All values below are estimates from a machine-learned model of what the named method would give, not calculations or measurements. Some random noise has been added.

If ML-estimated r2SCAN is used for Hf(0001) on rock salt-type LiCl(001) with S at 1/4 monolayer coverage trapped beneath the film (remark: not checked against measurements), the resulting work of separation after relaxation is 0.2 J/m².
If ML-estimated r2SCAN+rVV10 is used for an overlayer of Sb(0001) on Re-ended rhenium diboride-type ReB2(0001) with B at an areal density of 6.9 nm^-2 at the buried interface (remark: this method has passed no lab check, and failed one on pairs that react), the resulting relaxed separation work is 1.6 J/m2.
The ML-estimated HSE06 pairwise binding energy for a pair of adjacent defects in monolayer WS2 comprising one Li atom adsorbed on the sheet and an adsorbed Na atom (remark: all defects neutral) is 0.9 eV.
The neutral complex binding energy that ML-estimated HSE06 assigns to a defect pair in SiGe (F-43m) with one Ag atom in place of a host Ge atom next to an interstitial Al atom is about 2.6 eV.
The entry for the vanadium interstitial located at the Ge(110)/MoSi2 (MoSi2 type) boundary (remark: an idealized interface) records the ML-estimated r2SCAN interface segregation energy (lowest-energy interface site minus semiconductor bulk site) as about -1.92 eV.
